Note: every value here is a machine-learned estimate of the named method's result; none was calculated or measured. Some random noise has been added.

If ML-predicted r2SCAN is used for substitutional Be in the interfacial region of ScRh/Si(001) (remark: an idealized interface), the resulting segregation energy is -1.74 eV.
At the ML-predicted r2SCAN level, the energy of segregation (dopant at the optimal interface site minus dopant in the semiconductor) for the Zr interstitial at the interface of Os on Ge(111) (remark: an idealized interface) is about -2.9 eV.
At the ML-predicted r2SCAN level, the relaxed work of separation for the Cr(110)/baddeleyite-type ZrO2(111) boundary decorated with H at a coverage of 0.38 ML (remark: not checked against measurements) is 1.4 J/m2.
Result for SiGe, ordered as zinc blende (the real alloy is random) containing the C_Si substitutional defect and the Sc_Si substitutional defect as nearest neighbours (remark: all defects neutral), ML-predicted HSE06 level, binding energy: 0.12 eV.
Estimated neutral-pair binding energy (positive when the pair is more stable than its separate neutral parts) for a complex of interstitial Ag and Be substituting for Al at nearest-neighbour separation in AlN (ML-predicted HSE06): 5.63 eV.
In ML-predicted HSE06, the pair stabilization energy (energy saved by combining two neutral defects into a neutral complex) associated with an extra Hf atom between lattice sites immediately neighbouring Sb at a site normally held by Ge in Ge (Fd-3m) is 0.2 eV.
ML-predicted HSE06 | a complex of C substituting for O and the Mo_i defect at nearest-neighbour separation in monoclinic HfO2 | pair binding energy (neutral charge states, negative if unbound) | 5.74 eV
Entry for the first-neighbour pair formed by interstitial O and the Se_Si substitutional defect in silicon: ML-predicted HSE06 binding energy (cost of moving the two defects far apart, all species neutral) = about 0.7 eV.
